A fitted model's guesses for possibly hypothetical materials (not calculations).

Task: estimate the ML-r2SCAN meta-GGA result for SrZrAl3Zn11Ni2 (Cm).
Answer: Poisson ratio 0.265

Task: estimate the ML-HSE06 + SOC result for the junction between GaP₀.₄₃₇₅As₀.₅₆₂₅ and GaP₀.₆₂₅As₀.₃₇₅, coherently strained to (001)-oriented GaAs.
Answer: predicted first layer's gap 1.68 eV

Task: estimate the ML-r²SCAN+U shifted to the HSE06 gap result for MnFrF₃ (No. 140).
Answer: onset of direct absorption at 1 per μm 6.31 eV

Q: What does ML-r²SCAN shifted to the HSE06 gap give for NH4NaBr2 (Cmc21)?
A: The refractive index at long wavelengths is 1.65.

Q: What does ML-r²SCAN + SOC give for C12H11BrI2O2Te (P-1)?
A: The valence spin splitting is 0.00 meV.

Task: estimate the ML-r²SCAN+rVV10 with HSE06 band edges result for ScF₃(110) with a LaRh(010) overlayer (remark: this method failed a lab check).
Answer: hole barrier 7.36 eV

Task: estimate the ML-r2SCAN meta-GGA result for Bi₃Mn (No. 206).
Answer: predicted band gap with spin-orbit coupling 0.00 eV

Q: What does ML-r²SCAN+rVV10 shifted to the HSE06 gap give for VOF₃ (vanadium trifluoride oxide) (No. 19)?
A: The predicted onset above band gap is 0.055 eV.

Task: estimate the ML-r2SCAN meta-GGA result for RhTiLiSb (No. 216).
Answer: colour CIELAB (L*) 72.6

Q: What does ML-r2SCAN meta-GGA give for Ba₂Zr₃Sc₄Al₂P₄Pd₃ (No. 35)?
A: The elastic constant (C12) is 58 GPa.

Task: estimate the ML-r2SCAN meta-GGA result for AlRhCo₂ (No. 119).
Answer: rms Fermi velocity 4.98 ×10⁵ m/s

Q: What does ML-r²SCAN+rVV10 shifted to the HSE06 gap give for Bi3SbS6 (P21)?
A: The birefringence at 589 nm is 0.44.

Q: What does ML-r²SCAN + SOC give for C₁₅H₁₃KN₂OAl₂ (No. 2)?
A: The conduction spin splitting coefficient α is 0.0000 eV Å.

Task: estimate the ML-HSE06 hybrid DFT result for NpO₅Sb (No. 156).
Answer: predicted least direct gap 3.06 eV

Q: What does ML-HSE06 hybrid DFT give for Al₃NaCs₂F₁₂ (No. 166)?
A: The predicted least direct gap with spin-orbit coupling is 9.07 eV.

Q: What does ML-r2SCAN meta-GGA give for Rh₂Ni₁₀Mn₆Ta₃Mg₆ (No. 160)?
A: The formation energy with spin-orbit coupling is -0.23 eV/atom.

Q: What does ML-r2SCAN meta-GGA give for YPt4 (Imma)?
A: The resistivity times mean free path along worst axis is 19.6 ×10⁻¹⁶ Ω m².

Task: estimate the ML-r2SCAN meta-GGA result for Cs2PdF6 (P-3m1).
Answer: highest phonon frequency 612 cm-1

Task: estimate the ML-r²SCAN+rVV10 result for C10H14Cl2VAs2O2 (P-1).
Answer: elastic constant (C44) 6.9 GPa

Q: What does ML-r2SCAN meta-GGA give for ZrRh3Ga2 (P4/mmm)?
A: The Debye temperature is 380 K.

Q: What does ML-r²SCAN shifted to the HSE06 gap + SOC give for NpKO₄ (No. 14)?
A: The refractive index at long wavelengths is 1.96.

Task: estimate the ML-r2SCAN meta-GGA result for Hf₂KS₄ (No. 62).
Answer: elastic constant (C33) 88 GPa

Task: estimate the ML-r2SCAN meta-GGA result for PtYGe (No. 62).
Answer: highest plasma frequency 4.95 eV

Task: estimate the ML-r2SCAN meta-GGA result for RhRuCaGe₂ (No. 119).
Answer: formation energy with spin-orbit coupling -0.71 eV/atom